A fitted model's guesses for materials that may not exist (not calculations):

Calculations on TaAu3Te4 (P3m1) with ML-r²SCAN+rVV10 yield a predicted VBM–CBM gap of 0.67 eV.

With ML-r2SCAN meta-GGA, we obtain for VSi (Cmcm) a predicted VBM–CBM gap of 0.00 eV.

With ML-r2SCAN meta-GGA, we obtain for Pt3GeSb2 (Cmcm) a predicted VBM–CBM gap of 0.00 eV.

With ML-r2SCAN meta-GGA, we obtain for Zn3Tl3Lu2LaSr3 (Cmcm) a predicted VBM–CBM gap of 0.00 eV.